# Predictions of a model fitted to DFT for known or invented materials

ML-r2SCAN+rVV10 with HSE06 band edges predicts that the W(110)–lithiophosphate-type Li3PO4(110) interface has an electron barrier of 4.23 eV.
ML-r2SCAN+rVV10 with HSE06 band edges predicts that the TiN(001)–matlockite-type BiOCl(001) interface has an electron barrier of -0.43 eV.
ML-r2SCAN+rVV10 with HSE06 band edges predicts that the Ga(010)–γ-LiAlO2-type LiAlO2(100) interface has an electron barrier of 2.87 eV.
ML-r2SCAN+rVV10 with HSE06 band edges predicts that the RuAl(110)–GeO2(110) (rutile type) interface has an electron barrier of 0.80 eV.
ML-r2SCAN+rVV10 with HSE06 band edges predicts that the Ta(110)–orthorhombic perovskite-type LaInO3(001) interface has an electron barrier of 0.73 eV.
ML-r2SCAN+rVV10 with HSE06 band edges gives the Pt3Sn(111)–fluorite-type CaF2(111) interface an electron barrier of 4.41 eV.
ML-r2SCAN+rVV10 with HSE06 band edges predicts that the Cu(001)–fluorite-type CaF2(110) interface has an electron barrier of 4.24 eV.
ML-r2SCAN+rVV10 with HSE06 band edges predicts that the NiAl(110)–rhombohedral trifluoride-type AlF3(01−12) interface has an electron barrier of 2.06 eV.
ML-r2SCAN+rVV10 with HSE06 band edges gives the Pt3Sn(111)–ilmenite-type ZnTiO3(0001) interface an electron barrier of 2.33 eV.
ML-r2SCAN+rVV10 with HSE06 band edges predicts that the Ta(110)–olivine-type BeAl2O4(100) interface has an electron barrier of 4.34 eV.
ML-r2SCAN+rVV10 with HSE06 band edges predicts that the Ti(0001)–B-type pentoxide-type Nb2O5(111) interface has an electron barrier of 0.33 eV.
ML-r2SCAN+rVV10 with HSE06 band edges predicts that Au(111) on BaWO4(101) (scheelite structure) has an electron barrier of 3.88 eV.
ML-r2SCAN+rVV10 with HSE06 band edges gives the Ni(111)–rhombohedral perovskite-type LaAlO3(11−20) interface an electron barrier of 1.67 eV.
ML-r2SCAN+rVV10 with HSE06 band edges gives the Zn(0001)–wurtzite-type GaN(11−20) interface an electron barrier of 1.09 eV.
ML-r2SCAN+rVV10 with HSE06 band edges gives the Cu3Au(111)–BN(110) (zinc blende type) interface an electron barrier of 2.58 eV.
ML-r2SCAN+rVV10 with HSE06 band edges gives the Cd(0001)–rock salt-type BaO(001) interface an electron barrier of 1.43 eV.
ML-r2SCAN+rVV10 with HSE06 band edges gives the Pb(001)–orthorhombic perovskite-type CaTiO3(100) interface an electron barrier of 0.23 eV.
ML-r2SCAN+rVV10 with HSE06 band edges predicts that the Ag(111)–antifluorite-type Li2O(110) interface has an electron barrier of 3.91 eV.
ML-r2SCAN+rVV10 with HSE06 band edges gives the V(110)–orthorhombic perovskite-type YAlO3(010) interface an electron barrier of 3.25 eV.
ML-r2SCAN+rVV10 with HSE06 band edges gives the Y(0001)–ZrO2(110) (polar orthorhombic hafnia type) interface an electron barrier of 0.98 eV.
ML-r2SCAN+rVV10 with HSE06 band edges predicts that CuPd(110) on ThO2(111) (fluorite structure) has an electron barrier of 2.87 eV.
ML-r2SCAN+rVV10 with HSE06 band edges predicts that Al3Sc(111) on MgAl2O4(001) (spinel structure) has an electron barrier of 2.79 eV.
ML-r2SCAN+rVV10 with HSE06 band edges gives the TiAl(101)–SiO2(0001) (quartz type) interface an electron barrier of 2.26 eV.
ML-r2SCAN+rVV10 with HSE06 band edges predicts that the Mo(110)–fluorite-type SrF2(111) interface has an electron barrier of 2.86 eV.